Estimates from a network trained on simulations for possibly hypothetical materials (not first-principles results)

[ML-HSE06 + SOC] interface of In0.25Ga0.75As0.5625Sb0.4375 with AlAs0.125P0.875, pseudomorphic on GaAs(001) (remark: this method failed a lab check): CBO (AlAs0.125P0.875 relative to In0.25Ga0.75As0.5625Sb0.4375) = -0.27 eV
[ML-HSE06 + SOC] interface of Al0.0625Ga0.9375As0.3125P0.6875 with In0.375Al0.625P, pseudomorphic on GaAs(110) (remark: this method failed a lab check): CBO (In0.375Al0.625P relative to Al0.0625Ga0.9375As0.3125P0.6875) = -0.11 eV
[ML-HSE06 + SOC] interface of Zn0.1875Cd0.8125Se with GaAs0.3125Sb0.6875, pseudomorphic on ZnTe(001) (remark: this method failed a lab check): CBO (GaAs0.3125Sb0.6875 relative to Zn0.1875Cd0.8125Se) = 0.29 eV
[ML-HSE06 + SOC] interface of In0.125Ga0.875As with In0.3125Al0.5625Ga0.125As, pseudomorphic on GaAs(110) (remark: this method failed a lab check): CBO (In0.3125Al0.5625Ga0.125As relative to In0.125Ga0.875As) = 0.29 eV